# Surrogate-model predictions

Formula & Space group & System & Theory & Result \\
\hline
Cu4Sn2Ir3Pd18Au6 & P3m1 & - & ML-r2SCAN & plasma frequency ωp 3.6 eV \\
potassium niobium bromide K2NbBr6 & P21/c & (1 0 0) facet, from the bulk band edges & ML-r²SCAN+rVV10 & ionisation energy 5.2 eV \\